Estimates, from a fitted model

Each compound, then its ML-estimated bandgap [electron-volts]
BaYbGe4N7 2.9
RbCdErSe₃ 2.5
CuAl₀.₂₄Ga₀.₇₆Te₂ (I-42d) 1.4
BaNbSe₂N 0.9
Cs₃Sn₂I₂Br₉ 2.2
Si₃Al₂ (Pbcn) 0.9
Zn₂Os₃Se₆S₂ 0.62
SSnIr 1.0
Mo3RbSe8Sm 0.68
BBa6FO7 4.3
CdGa₂Se₃.₆Te₀.₄ 2.3
Cs₂Pr₂ZrY₂S₉ 2.1
Zn4SO3 2.9
Tl₂SnAs₂Se₄.₈S₁.₂ 1.3
RuO₃ 0.9
Ho₀.₉₇Tb₀.₀₃NiSb 0.14
Al₀.₆₂In₀.₃₈N 3.3
Ag₈HgS₅ 1.0
La₂Pd₃I₂N₆Cl₆ 2.1
Ba4In2Bi4S13 1.5
H₈As₀.₈₇P₀.₁₃ClN₄ 5.0
MgAl₂Se₄ 3.5
As0.06Sb0.94AgSe2 0.8
H₄AlSbO₆ 5.0